Estimated by a model fitted to DFT

AlAs (F-43m), 0 state of the S_As–V_As complex, zinc-blende by ML-predicted HSE06 -> migration energy 2.55 eV
rock-salt MgO, complex of substitutional C on the O sublattice and a Cl_i interstitial by ML-predicted HSE06 -> energy gain upon C_O(+4) + Cl_i(+1) → C_O–Cl_i(+5) 0.42 eV
low quartz (SiO2), Zn-on-Si substitution and the As_O substitutional defect on neighbouring sites by ML-HSE06 (remark: shallow levels aren't counted) -> thermodynamic -2/-3 level above the valence band 6.04 eV
monoclinic ZrO2 (P21/c), single S atom replacing O and substitutional Y on the Zr site side by side by surrogate HSE06 -> binding energy associated with S_O(+2) + Y_Zr(-1) → S_O–Y_Zr(+1) 0.62 eV
Hf0.5Zr0.5O2 in hafnia's polar orthorhombic form, with Hf and Zr in alternate (001) planes, Sc at a Zr site paired with a Na_i interstitial by surrogate HSE06 (remark: shallow levels aren't counted) -> energy of the +1/0 transition below the conduction band bottom 5.04 eV
polar orthorhombic HfO2, vanadium hopping between interstitial positions, neutral by ML-estimated r2SCAN -> migration barrier 2.24 eV
zinc-blende GaAs, O atom occupying an As site paired with a Ti_Ga substitution by ML-HSE06 (remark: shallow levels aren't counted) -> position of the +1/0 level above the VBM 0.63 eV
zircon, ZrSiO4, single Al atom replacing Si next to a single Sc atom replacing Zr by estimated HSE06 (remark: shallow levels aren't counted) -> 0/-1 charge-state transition energy above the VBM 0.77 eV
rutile TiO2, substitutional Hf on the Ti site directly beside a single Zn atom replacing Ti by ML-estimated HSE06 -> binding energy of the complex formed via Hf_Ti(0) + Zn_Ti(0) → Hf_Ti–Zn_Ti(0) 0.07 eV
β-Si3N4 (P63/m), Sn on Si's site next to interstitial K by ML-predicted HSE06 -> fixed-charge binding energy (q = -1) 1.81 eV
wurtzite ZnO (P63mc), nearest-neighbour configuration of an empty Zn lattice site and Nb occupying one Zn site by estimated HSE06 -> binding energy (attraction positive) for Nb_Zn(+3) + v_Zn(-1) → Nb_Zn–v_Zn(+2) 2.22 eV
wurtzite GaN (P63mc), Sn substituting for Ga paired with an extra, interstitial Be atom by ML-estimated HSE06 -> charge-neutral pair binding energy 0.06 eV
β-Ga2O3, S_O-Cr_i complex by ML-predicted HSE06 -> pair binding energy for a Fermi level at the conduction band's bottom 0.14 eV
cubic GaSb, nearest-neighbour configuration of Mg occupying one Ga site and one Sb atom in an interstitial position by ML-HSE06 -> fixed-charge binding energy for Mg_Ga(-1) + Sb_i(+1) → Mg_Ga–Sb_i(0) 0.57 eV
4H-SiC (P63mc), Mg occupying one Si site with Sc occupying one C site as its nearest neighbour by ML-predicted HSE06 (remark: shallow levels aren't counted) -> energy of the +1/0 transition below the conduction band bottom 2.16 eV
LaAlO3 (R-3c), interstitial Co diffusion, rhombohedral, charge 0 by estimated r2SCAN -> migration barrier 1.49 eV
bixbyite In2O3, Mg on In's site next to interstitial Na by ML-HSE06 -> binding energy of the complex formed via Mg_In(-1) + Na_i(+1) → Mg_In–Na_i(0) 0.65 eV
α-Al2O3 (R-3c), C_Al-C_i complex by ML-HSE06 (remark: shallow levels aren't counted) -> energy of the -1/-3 transition below the conduction band bottom 2.36 eV
ceria (CeO2) (Fm-3m), interstitial Mn and the Lu_Ce substitutional defect side by side by ML-HSE06 -> binding energy (positive if they attract) (Lu_Ce(-1) + Mn_i(+2) → Lu_Ce–Mn_i(+1)) 0.89 eV
Mo (Im-3m), Nb hopping via vacancies, bcc, on Mo's site, paired with a vacancy of Mo by surrogate r2SCAN -> kinetic barrier to long-range diffusion 1.49 eV
cubic GaP, interstitial C atom adjacent to Na occupying one Ga site by ML-estimated HSE06 (remark: shallow levels aren't counted) -> distance of the -1/-2 level below the conduction band 0.82 eV
In0.5Ga0.5As, with In and Ga in alternate (001) planes (the real alloy is mostly random), substitutional Cd on the Ga sublattice next to Si substituting for In by ML-predicted HSE06 -> binding energy (positive if they attract) (Cd_Ga(-1) + Si_In(+1) → Cd_Ga–Si_In(0)) 0.39 eV
Si (Fd-3m), mobile interstitial Re in the +1 charge state, diamond-cubic by ML-estimated HSE06 -> hopping barrier for long-range diffusion 1.65 eV
cubic BAs, Ge on B's site next to Sn on B's site by ML-predicted HSE06 -> complex binding energy, Ge_B(+1) + Sn_B(+1) → Ge_B–Sn_B(+2) -0.64 eV
GeO2 (P3121), bromine migration by the vacancy mechanism, α-quartz, on O's site, paired with a vacancy of O, charge +1 by ML-predicted r2SCAN -> migration energy 3.43 eV
wurtzite AlN (P63mc), complex of a Mn_Al substitution and a Na atom at an interstitial site by ML-HSE06 (remark: shallow levels aren't counted) -> thermodynamic charge transition level (+1/0) from the valence band 1.71 eV
InGaZnO4 (P2/m), Ta_Zn substitutional defect immediately neighbouring a single Ga vacancy, an ordered alloy by estimated HSE06 -> pair binding energy (Ta_Zn(+3) + v_Ga(-1) → Ta_Zn–v_Ga(+2)) 1.92 eV
germanium, Au_Ge substitution paired with a F atom at an interstitial site by ML-HSE06 -> binding energy (attraction positive) for Au_Ge(-1) + F_i(+1) → Au_Ge–F_i(0) 0.68 eV
zinc-blende ZnTe, Ag(i)(+2) by ML-HSE06 -> energy barrier for diffusion (excluding formation) 0.37 eV
rutile SnO2, Fe_Sn-P_Sn complex by estimated HSE06 -> binding energy in the neutral charge state 0.26 eV
BeO (P63mc), interstitial Ta diffusion, wurtzite, charge +2 by ML-r2SCAN -> diffusion barrier 2.05 eV
hexagonal La2O3 (P-3m1), Si at an O site next to Zn substituting for La by ML-predicted HSE06 (remark: shallow levels aren't counted) -> location of ε(-2/-3) above the valence band edge 3.91 eV